Neural-network predictions for known or invented materials (not first-principles results).

* KNbO3–PbSnO3 heterointerface on a (001) NdGaO3 substrate: an ML model of a dielectric-dependent hybrid + spin-orbit coupling (remark: this method failed a lab check) band offset CBM(PbSnO3) − CBM(KNbO3) 0.8 eV
* Ni(111) on zircon-type YPO4(100): ML-r²SCAN+rVV10 with HSE06 band edges n-type Schottky barrier height 3.7 eV
* Cu in P63/mmc, dilute W solute: ML-r2SCAN meta-GGA enthalpy of dissolution of the solute from its elemental form 2.5 eV
* GeSn (12.5% Sn)–Hg0.0625Zn0.9375Se0.875Te0.125 heterointerface on a (110) Ge substrate: ML-HSE06 + spin-orbit coupling (remark: this method failed a lab check) band offset VBM(Ge0.875Sn0.125) − VBM(Hg0.0625Zn0.9375Se0.875Te0.125) 1.4 eV
* Mn10Ga9Ge6Pt15 in Pmma, No. 51, (0 0 1) facet: ML-r2SCAN meta-GGA electron work function 4.6 eV
* bilayer GaSnTe: ML-r²SCAN+rVV10 (remark: this method failed a lab check) W_sep 0.24 J m⁻²
* S13Se58Si29 glass: ML-r²SCAN with HSE06's shift (remark: a learned potential made the glass; this method failed a lab check) estimated optical band gap E_g from the Tauc plot 2.5 eV
* Pnma Ca2SiO4(010) covered by I4/mmm Ba2ZnN2(110): ML-r²SCAN+rVV10 with HSE06 band edges band offset VBM(Ba2ZnN2) − VBM(Ca2SiO4) 3.0 eV